Rough figures, taken from calculations and perturbed at random

Task: estimate the approximate HSE06 hybrid DFT result for In migration by the interstitial mechanism in Si (space group Fd-3m) (diamond-cubic, charge +1).
Answer: 3D migration barrier 1.84 eV

Task: estimate the approximate HSE06 hybrid DFT result for the N(O)–F(O) pair in polar orthorhombic HfO₂ (space group No. 29) (remark: the host may rearrange around F_O–N_O(+6); F_O–N_O(+6) may not be converged; F_O–N_O(+5) may not be converged).
Answer: (5+/6+) charge transition level above the VBM 1.08 eV

Q: What does approximate HSE06 hybrid DFT give for the Hᵢ–Al(Hf) pair in ordered Hf₀.₅Zr₀.₅O₂ (space group No. 7) (an ordered alloy)?
A: The complex binding energy for (Al(Hf)–Hᵢ)′′ formed from Al(Hf)′ + Hᵢ′ (energy cost of separating the pair) is -0.1 eV.

Task: estimate the approximate HSE06 hybrid DFT result for the Mg(Al)–B(Al) pair in AlN.
Answer: (1−/0) charge transition level above the VBM 1.53 eV